Estimates, from a fitted model

# ML-estimated forbidden gap [eV]; ML-estimated formation enthalpy [eV/atom]
KPCd is 1.05 -0.48
SmSbO4 is 4.13 -2.66
MgPdN<sub>2</sub> (#225) is 0.79 -0.29
Zn0.85Cd0.15Br2 is 4.70 -1.13
Ca<sub>1.8</sub>Cd<sub>0.2</sub>SnH<sub>8</sub>O<sub>8</sub> is 5.01 -1.66
DyFePt<sub>2</sub>O<sub>7</sub> is 1.43 -1.68
Na<sub>2</sub>ZnGe<sub>3</sub>Te<sub>8</sub> (#19) is 1.06 -0.38
Cu<sub>0.75</sub>Rb<sub>0.2</sub>In<sub>0.95</sub>Al<sub>0.05</sub>Te<sub>2</sub> is 1.03 -0.43